Estimates for ideal, clean interfaces

With ML-estimated r2SCAN+rVV10, we obtain for LaCu₂ (10-11) on top of BiFeO₃ (11-20) (remark: this method failed a lab check: work of separation) an ideal work of separation (W_sep) of 2.61 J/m². Calculations on NbRh₃ (100) on top of TiTc (100) with ML-estimated r2SCAN+rVV10 yield an ideal work of separation (W_sep) of 4.97 J/m². With ML-estimated r2SCAN+rVV10, we obtain for NbP (103) on top of Ti₂GaN (0001) an ideal work of separation (W_sep) of 4.39 J/m². Calculations on Pd (111) on top of Ti₂O₃ (01-12) with ML-estimated r2SCAN+rVV10 yield an ideal work of separation (W_sep) of 2.84 J/m². Calculations on FePt (101) on top of KAgO (110) with ML-estimated r2SCAN+rVV10 (remark: this method failed a lab check: work of separation) yield an ideal work of separation (W_sep) of 0.63 J/m². With ML-estimated r2SCAN+rVV10, we obtain for Nb₂Se (001) on top of Rb₂SnCl₆ (100) (remark: this method failed a lab check: work of separation) an ideal work of separation (W_sep) of 0.39 J/m². Calculations on Ag₃Sn (001) on top of Ni (100) with ML-estimated r2SCAN+rVV10 yield an ideal work of separation (W_sep) of 3.05 J/m². With ML-estimated r2SCAN+rVV10, we obtain for TiO (001) on top of TiSi (110) an ideal work of separation (W_sep) of 2.46 J/m². With ML-estimated r2SCAN+rVV10, we obtain for cubic ZrO₂ (111) on top of KLaTe₂ (0001) an ideal work of separation (W_sep) of 0.24 J/m². With ML-estimated r2SCAN+rVV10, we obtain for KLaS₂ (10-14) on top of BaAgP (10-10) an ideal work of separation (W_sep) of 0.82 J/m². With ML-estimated r2SCAN+rVV10, we obtain for VSi₂ (0001) with a Pt₃Sn (111) overlayer (remark: this method has passed no lab check, and failed one on pairs that react) a separation work of 3.69 J/m². Calculations on Pt₃Si (110) on top of BaBr₂ (001) with ML-estimated r2SCAN+rVV10 (remark: this method failed a lab check: work of separation) yield an ideal work of separation (W_sep) of 0.71 J/m². With ML-estimated r2SCAN+rVV10, we obtain for P-6m2 MoP(10-11) on F-43m BN(110) (remark: this method failed a lab check: work of separation) an ideal work of separation (W_sep) of 1.72 J/m². Calculations on ThRh₃ (100) on top of CuAu (001) with ML-estimated r2SCAN+rVV10 yield an ideal work of separation (W_sep) of 4.92 J/m². With ML-estimated r2SCAN+rVV10, we obtain for GaAs (100) on top of PdS₂ (001) an ideal work of separation (W_sep) of 0.52 J/m². With ML-estimated r2SCAN+rVV10, we obtain for Zr₅Te₄ (110) on top of Fe (110) an ideal work of separation (W_sep) of 2.09 J/m². Calculations on Y₂BiO₂ (001) on top of Tb₂O₂Te (101) with ML-estimated r2SCAN+rVV10 (remark: this method failed a lab check: work of separation) yield an ideal work of separation (W_sep) of 1.54 J/m². Calculations on Hf₂Ge (101) on top of AgInO₂ (01-12) with ML-estimated r2SCAN+rVV10 (remark: this method failed a lab check: work of separation) yield an ideal work of separation (W_sep) of 2.25 J/m². With ML-estimated r2SCAN+rVV10, we obtain for hexagonal NbN (10-10) on top of LaZn (110) an ideal work of separation (W_sep) of 2.67 J/m². With ML-estimated r2SCAN+rVV10, we obtain for YbIn (110) on top of NaCl (100) (remark: this method failed a lab check: work of separation) an ideal work of separation (W_sep) of 0.36 J/m². With ML-estimated r2SCAN+rVV10, we obtain for PtGe₂ (010) on top of Os (10-11) an ideal work of separation (W_sep) of 3.74 J/m². Calculations on Cmcm CaTi2O4(001) on P4/mmm FePt(001) with ML-estimated r2SCAN+rVV10 yield an ideal work of separation (W_sep) of 2.75 J/m². With ML-estimated r2SCAN+rVV10, we obtain for ScRh₃ (110) on top of Ti₃B₄ (001) an ideal work of separation (W_sep) of 5.12 J/m². Calculations on P213 PtAl(111) on P-3m1 Ba5Nb4O15(0001) with ML-estimated r2SCAN+rVV10 (remark: this method failed a lab check: work of separation) yield an ideal work of separation (W_sep) of 1.13 J/m². Calculations on CdGeAs₂ (100) on top of Sr₃As₄ (110) with ML-estimated r2SCAN+rVV10 yield an ideal work of separation (W_sep) of 0.96 J/m². With ML-estimated r2SCAN+rVV10, we obtain for P63/mmc Zr(0001) on P-3m1 HfSe2(0001) (remark: this method failed a lab check: work of separation) an ideal work of separation (W_sep) of 1.75 J/m². Calculations on Al (110) on top of BaZnF₄ (010) with ML-estimated r2SCAN+rVV10 (remark: this method failed a lab check: work of separation) yield an ideal work of separation (W_sep) of 0.38 J/m². With ML-estimated r2SCAN+rVV10, we obtain for CaF₂ (110) with a Bi (0001) overlayer (remark: this method failed a lab check: a work of adhesion's change between two substrates) a separation work of 0.24 J/m². Calculations on TiB (101) on top of Lu (0001) with ML-estimated r2SCAN+rVV10 yield an ideal work of separation (W_sep) of 3.59 J/m². With ML-estimated r2SCAN+rVV10, we obtain for C2/m CuAl(001) on Pnma SnSe(100) (remark: this method failed a lab check: work of separation) an ideal work of separation (W_sep) of 1.13 J/m². With ML-estimated r2SCAN+rVV10, we obtain for R-3m RbDyS2(11-20) on R-3m KErS2(0001) an ideal work of separation (W_sep) of 0.48 J/m². Calculations on Pt (100) on top of MnTiO₃ (0001) with ML-estimated r2SCAN+rVV10 (remark: this method failed a lab check: work of separation) yield an ideal work of separation (W_sep) of 1.32 J/m².